Neural-network predictions.

[ML-r2SCAN+rVV10] Cs2K2CdSb2 in No. 166: conduction-band effective mass = 0.273 m_e
[ML-DFT-r2SCAN] ZnSc2GeO6 in No. 146: conduction-band effective mass = 0.61 m_e
[ML-DFT-r2SCAN] KAsF6 in No. 148: conduction-band effective mass = 0.88 m_e
[ML-r2SCAN+U] SrAl6Cu2O12 in No. 13: conduction-band effective mass = 15.2 m_e